Values estimated by a neural network for materials that may not exist

compound; space group; system; method; remark; result
CrLiNa2H6; P41212; -; ML-r2SCAN meta-GGA; -; static dielectric constant 8.6
CsAlTeS; Cc; -; ML-r2SCAN meta-GGA; -; hole mass 1.58 m_e
Y2CdO4; Fd-3m; -; ML-r2SCAN meta-GGA; -; static dielectric constant 13.6
(Ho,C)O_x-inserted amorphous SiO2/HfO2 (inserted cations: 75% Ho, 25% C); -; -; ML-r2SCAN meta-GGA; "a learned potential made the glass; this method failed a lab check; the HfO2 is largely crystalline"; threshold shift -0.350 V
CoPt9Ga2; P4/mmm; (001) surface; ML-r2SCAN meta-GGA; -; surface energy 1.87 J/m2
Fm-3m Co2MnSi(211) on F-43m TaRuSb(110); -; -; ML-r²SCAN+rVV10; this method failed a lab check; work of separation 3.75 J/m²
Ir12Mn3Cr; P4/mmm; -; ML-r2SCAN meta-GGA; -; bulk modulus 297 GPa
GaZnHf2; Cmcm; -; ML-r2SCAN meta-GGA; -; plasma frequency 3.78 eV
MoBaN3; P1; -; ML-r2SCAN meta-GGA; -; electron effective mass 1.49 m_e
CuIr2Ni2; P31m; -; ML-r2SCAN meta-GGA; -; plasma energy in r2SCAN 5.28 eV
PdPt; I41/amd; (100) surface; ML-r2SCAN meta-GGA; -; work function 5.30 eV
K3PuO6H2; P2/m; -; ML-r2SCAN meta-GGA; -; hole mass 10.0 m_e